Estimates for ideal, clean interfaces

tetragonal WSi2(110)/MAX-phase Zr2InN(0001) junction by ML-estimated r2SCAN+rVV10 → work of separation 4.5 J/m²
R-3m KHoS2(10-11) on Pnma SnS(100) by ML-estimated r2SCAN+rVV10 → work of separation 0.32 J/m²
hexagonal Mg(0001)/WC-type ZrTe(10-10) junction by ML-estimated r2SCAN+rVV10 → work of separation 0.66 J/m²
Ru(0001) on WSi2(110) by ML-estimated r2SCAN+rVV10 (remark: this method has passed no lab check, and failed one on pairs that react) → work of separation 4.98 J/m²
cubic RhSi(100)/tetragonal CuAl2(101) junction by ML-estimated r2SCAN+rVV10 → work of separation 2.77 J/m²
hexagonal AlN(11-20)/trigonal BaSb2O6(10-11) junction by ML-estimated r2SCAN+rVV10 → work of separation 2.2 J/m²
CaF2-type NiSi2(111)/monoclinic Hf2Te(001) junction by ML-estimated r2SCAN+rVV10 → work of separation 1.45 J/m²
Fm-3m Cu(111) on Fm-3m Th(100) by ML-estimated r2SCAN+rVV10 → work of separation 2.87 J/m²
SnSe(100) [Pnma]/monoclinic Y2SiO5(11-1) junction by ML-estimated r2SCAN+rVV10 → work of separation 0.69 J/m²
orthorhombic FeSe2(001)/rhombohedral KPrS2(10-14) junction by ML-estimated r2SCAN+rVV10 → work of separation 0.6 J/m²
wolframite-type ZnWO4(010)/orthorhombic Ag2SiO3(010) junction by ML-estimated r2SCAN+rVV10 → work of separation 0.82 J/m²
γ-Ni(110)/orthorhombic KCuO2(110) junction by ML-estimated r2SCAN+rVV10 (remark: this method failed a lab check: work of separation) → work of separation 1.46 J/m²
Ca(001) on BaO-ended BaZrO3(001) (cubic perovskite structure) by ML-estimated r2SCAN+rVV10 (remark: this method failed a lab check: a work of adhesion's change between two substrates) → work of separation 0.6 J/m²
P-6m2 TaN(10-10) on P63/mmc MgMoN2(10-12) by ML-estimated r2SCAN+rVV10 (remark: this method failed a lab check: work of separation) → work of separation 1.74 J/m²
L12 ScRh3(100)/hexagonal close-packed Os(0001) junction by ML-estimated r2SCAN+rVV10 → work of separation 5.2 J/m²
cubic LuS(100)/tetragonal NbAs(001) junction by ML-estimated r2SCAN+rVV10 → work of separation 2.6 J/m²